formula & method & remark & hole barrier from the first layer into the second [eV] \\
\hline
interface of PbZr$_{0.5}$Hf$_{0.5}$O$_3$ with BaSnO$_3$ on a (001) KNbO$_3$ substrate & an ML model of a dielectric-dependent hybrid + spin-orbit coupling & this method failed a lab check & 1.38 \\